# A fitted model's guesses (not calculations)

Compound; Space group; Theory; Incompressibility K [GPa]
CaHfGe; P4/nmm; ML-r²SCAN+rVV10; 63
hexagonal AuMo3Te3; P63/m; ML-r2SCAN; 41
hexagonal ClFe2La2; P63/mmc; ML-r²SCAN+rVV10; 53
VCuSb; I4/mmm; ML-r2SCAN; 97
Sr2BCeS5; Cmc21; ML-r2SCAN; 44
tetragonal Ir4NiZn5; P4/mmm; ML-r2SCAN; 216
monoclinic GeLu4SeTe2; P2/m; ML-r²SCAN+rVV10; 74
cubic Ca3InO12ScSi3; Ia-3; ML-r²SCAN+U; 144
tetragonal CHf2N; P4/mmm; ML-r2SCAN; 269
cubic Cu4IrZr; F-43m; ML-r2SCAN; 195
monoclinic Al4La2Y3; C2/m; ML-r2SCAN; 52
Pu2Cu9As3S14; P-6; ML-r2SCAN; 66
monoclinic Ga7Ir4La3; C2/m; ML-r2SCAN; 112
monoclinic H18I6N2PbTa6; P21/c; ML-r²SCAN+rVV10; 28
Y5Sc3; Cmmm; ML-r2SCAN; 41
rhombohedral GaGe2PdSc4; R-3m; ML-r2SCAN; 93
hexagonal Bi2GaTi4Zn; P-6m2; ML-r2SCAN; 90
FeRu(BO3)2; R-3; ML-r²SCAN+U; 188
rhombohedral Br3Ir3Te8Zr; R-3m; ML-r²SCAN+rVV10; 31
tetragonal Ga5TiZr4; P4/mmm; ML-r2SCAN; 118
tetragonal CuMo4Nb5; P4/mmm; ML-r2SCAN; 209
hexagonal As2RuSnZr2; P63/mmc; ML-r2SCAN; 125
orthorhombic AuIr2Ti; Ama2; ML-r2SCAN; 263
tetragonal Cu2Ir5Mn; I4/mmm; ML-r2SCAN; 262
tetragonal AlFGeSr; P4/nmm; ML-r2SCAN; 60
orthorhombic CsGe2HO5; Pnma; ML-r2SCAN; 32
cubic CuIn12La2Mg4; Fm-3m; ML-r2SCAN; 50
orthorhombic In3Ir4Rh6Tc5Zn2; Pmm2; ML-r2SCAN; 242
tetragonal FePd3Zr8; P4/mmm; ML-r2SCAN; 122
orthorhombic O4PaTe; Pbcn; ML-r²SCAN+U; 96
orthorhombic MnNi6Si; Pmm2; ML-r2SCAN; 206
TlBiTiO4; P21/c; ML-r2SCAN; 33